Surrogate-model predictions

YPt3(100) (Pm-3m)/TaNi2(112) (I4/mmm) stack
functional: ML-predicted r2SCAN+rVV10
work of separation: 5.6 J/m²

CaSnO3(100) (Pnma)/BiAlO3(11-20) (R3c) stack
functional: ML-predicted r2SCAN+rVV10
work of separation: 3.2 J/m²

Fd-3m TiW(100) [bcc (100)] on Pm-3m Ti3InN(100)
functional: ML-predicted r2SCAN+rVV10
work of separation: 3.7 J/m²

Fe(111) (Im-3m)/Nb3Ge(111) (Pm-3n) stack
functional: ML-predicted r2SCAN+rVV10
work of separation: 5 J/m²

KDyS2(0001) (R-3m)/Mg2Sn(111) (Fm-3m) stack
functional: ML-predicted r2SCAN+rVV10
work of separation: 0.7 J/m²

SrPd5(10-10) (P6/mmm)/Cr3C2(001) (Pnma) stack
functional: ML-predicted r2SCAN+rVV10
work of separation: 4 J/m²

ZrRh3(110) (Pm-3m)/BaSiN2(010) (Cmce) stack
functional: ML-predicted r2SCAN+rVV10
remark: this method failed a lab check: work of separation
work of separation: 1.2 J/m²

Pm-3m CoAl(110) on Pnnm CuSe2(101)
functional: ML-predicted r2SCAN+rVV10
work of separation: 2 J/m²

P42/mnm CrO2(101) on F-43m SiC(110)
functional: ML-predicted r2SCAN+rVV10
remark: this method failed a lab check: work of separation
work of separation: 3.9 J/m²

WB(112) (I4_1/amd)/LaP(100) (Fm-3m) stack
functional: ML-predicted r2SCAN+rVV10
remark: this method failed a lab check: work of separation
work of separation: 2.1 J/m²

Ho2O3(110) (Ia-3)/MoSe2(0001) (P6_3/mmc) stack
functional: ML-predicted r2SCAN+rVV10
work of separation: 0.4 J/m²

Pna21 MgGeN2(100) on C2/m HgCdO2(11-1)
functional: ML-predicted r2SCAN+rVV10
work of separation: 1.5 J/m²